Compound & Symmetry & System & Theory & Remark & Result \\
\hline
AgAu3S2 & R-3m & - & ML-HSE06 & - & predicted electronic band gap 2.33 eV \\
hafnium magnesium boride (HfMg$_{4}$B$_{4}$) & Pbcm & - & ML-r²SCAN & without LO-TO splitting & maximum zone-center phonon frequency (no LO-TO splitting) 885 cm^-1 \\
BiGeSe2 & R-3m & (01-18) surface & ML-r²SCAN+rVV10 & - & γ$_{surf}$ 0.23 J/m2 \\
Ca$_{2}$Mg$_{6}$Sb$_{3}$As & P$\bar{3}$m1 & - & ML-r²SCAN & - & K$_{0}$ 45.3 GPa \\